Estimated by a model fitted to DFT

At the estimated r2SCAN+rVV10 level, a Pd4S(100)/TiS3(001) stack (remark: this method failed a lab check: work of separation) shows a work of separation of 1.31 J/m². At the estimated r2SCAN+rVV10 level, an Au(111)/Tl(0001) stack shows a work of separation of 1.54 J/m². At the estimated r2SCAN+rVV10 level, RuAl(110) deposited on orthorhombic perovskite-structured NaTaO3(001) (remark: this method failed a lab check: a work of adhesion's change between two substrates) shows a work of separation of 1.41 J/m². At the estimated r2SCAN+rVV10 level, an YSi(010)/NiSb(10-11) stack shows a work of separation of 3.2 J/m². At the estimated r2SCAN+rVV10 level, a LaMg(110)/Os(10-11) stack shows a work of separation of 3.74 J/m². According to estimated r2SCAN+rVV10, Pm-3m MgAg(111) on P63mc PbI2(0001) (remark: this method failed a lab check: work of separation) has a work of separation of 0.33 J/m². At the estimated r2SCAN+rVV10 level, Fm-3m Co2FeGa(100) on C2/m Gd3BiO3(100) (remark: this method failed a lab check: work of separation) shows a work of separation of 2.27 J/m². According to estimated r2SCAN+rVV10, a Nb3B4(001)/ScPt(110) stack has a work of separation of 3.5 J/m². At the estimated r2SCAN+rVV10 level, P63mc GaN(10-10) on F-43m InAs(100) shows a work of separation of 1.04 J/m². At the estimated r2SCAN+rVV10 level, Pnma SrRuO3(010) on Fm-3m SrPo(100) (remark: this method failed a lab check: work of separation) shows a work of separation of 1.24 J/m². At the estimated r2SCAN+rVV10 level, Fd-3m PrPt2(111) on P-3m1 SrMg2Bi2(0001) (remark: this method failed a lab check: work of separation) shows a work of separation of 1.94 J/m². At the estimated r2SCAN+rVV10 level, a Pt(110)/AgYTe2(001) stack (remark: this method failed a lab check: work of separation) shows a work of separation of 2.3 J/m². At the estimated r2SCAN+rVV10 level, a NbTe4(100)/ZrN(100) stack shows a work of separation of 1.1 J/m². At the estimated r2SCAN+rVV10 level, Cr(110) deposited on Ti-terminated 211 MAX-structured Ti2SnC(0001) (remark: this method has passed no lab check, and failed one on pairs that react) shows a work of separation of 4.47 J/m². At the estimated r2SCAN+rVV10 level, Os(0001) deposited on Si3N4(0001) (α-silicon nitride type) (remark: this method failed its lab check) shows a work of separation of 2.19 J/m². According to estimated r2SCAN+rVV10, Pm-3m ThTe(111) on Cmce CoGe2(110) has a work of separation of 3.04 J/m².